Machine-learning estimates, not calculations

According to ML-estimated hybrid DFT (HSE06), the complex formed by a nitrogen substitutional and an interstitial cobalt atom (N_{Si}–Co_{i}) in diamond cubic silicon has a binding energy (positive if they attract) (Fermi level at the conduction band's bottom) of 1.52 eV.
At the ML-predicted hybrid DFT (HSE06) level, the complex formed by an aluminum-on-germanium substitution and a calcium-on-germanium substitution (AlGe–CaGe) in tetragonal germania shows a binding energy (positive if they attract) (between neutral defects) of 0.98 eV.